Rough figures, taken from calculations and perturbed at random.

In the case of migration of the S interstitial in rutile germanium dioxide (P4_2/mnm, #136, q=+2), the barrier to migration in the [1 1 0] direction from approximate DFT (r2SCAN) is about 2.58 eV.
The approximate HSE06+SOC ΔEc (second layer relative to the first layer) for Al0.625Ga0.375P/Al0.5Ga0.5P on GaP(110) is 0.1 eV.
Modelling the As_Si–Al_Si complex in α-quartz silica (P3_221, #154) with approximate hybrid DFT (HSE06), one finds that the binding energy (neutral pair from neutral constituents, positive means attraction) is 4.46 eV.
This section concerns N in place of Ge or Si at the interface of Si0.5Ge0.5 on Si(111) (1.95×10¹⁴ per cm²) (remark: another sort of site lies lower; the alloy is an ordered stand-in), whose energy at the substitutional site in the sixth Si atomic layer relative to the main interface site in approximate DFT (r2SCAN) is about 0.2 eV.
What does approximate r²SCAN+rVV10 with HSE06 band edges give for the n-type Schottky barrier of the CuAu(001)/MgSc2S4(100) contact (remark: this method failed a lab check: a barrier's change between two metals on one substrate)? -0.07 eV.
Evaluating the work of interfacial separation for Fd-3m LaPt2(110) on Fd-3m La2Zr2O7(110) (remark: this method failed a lab check: work of separation) with approximate r²SCAN+rVV10 gives about 0.8 J/m2.
With exchange and correlation described by approximate HSE06 (VASP, unrelaxed, k points: 2), the segregation energy relative to the bulk for the B-for-Si substitution in layer 2 of a-Ti0.50Si0.50/Si interface sample 26 (site 2, NN: 1 Ti + 4 Si) is -1.03 eV.
